Output of a DFT surrogate for real and hypothetical materials (not calculations):

Formula & Space group & Theory & Static permittivity \\
\hline
CaBeB2O5 & C2 & ML-r²SCAN & 8 \\
CrSBr & Pmmn & ML-r²SCAN+rVV10 and HSE06 & 9 \\
tetragonal magnesium molybdate (MgMoO$_{4}$) & I-4 & ML-r²SCAN & 3.7 \\
Sr2CaTeO6 & P21/c & ML-r²SCAN & 13 \\